Throughout this document, values are a machine-learned model's estimates of what the named functional would produce, not calculations or measurements. Some random noise has been added.

In the case of an overlayer of Cu(111) on BaO-ended BaZrO3(001) (cubic perovskite structure) with O at 0.10 monolayer coverage at the buried interface (remark: not checked against measurements), the work of separation (relaxed, with the impurity staying on whichever surface gives the lower energy) from ML-predicted r2SCAN is 0.9 J/m2.
The ML-predicted HSE06 number for the neutral-interstitial binding energy of F at an interstitial site bound to the N3V complex in germanium is 2.2 eV.
The ML-predicted r2SCAN+rVV10 value of the impurity-modified work of separation for an overlayer of TiN(001) on CrB-type NbB(010) with 0.33 ML of N at the buried interface (remark: this method has passed no lab check, and failed one on pairs that react) is about 1.08 J/m².
The segregation energy per atom (most stable interface position minus a position inside the semiconductor) obtained with ML-predicted r2SCAN for vanadium at an interstitial site in the interfacial region of Zn/SiGe(001) (remark: an idealized interface) is -1.60 eV.
